amorphous Zr54Mo46 oxide by ML-r2SCAN+rVV10 (remark: a learned potential made the glass) -> dens. 5.26 g/cm3
LuAP (No. 33), lutetium antisite on the aluminum site, in the growth regime where the defect forms most readily by ML-r2SCAN with HSE06 band edges (remark: further charges may be stable) -> midgap formation energy 1.50 eV
Cu2SiS3(010) [Cc]/BaTiO3(110) [P4mm] by ML-r2SCAN+rVV10 with HSE06 band edges -> barrier height for holes going from the film to the substrate 2.72 eV
B4CaS7 (No. 31), (010)-oriented surface, from the bulk band edges by ML-HSE06 -> ionization potential (IP) 6.30 eV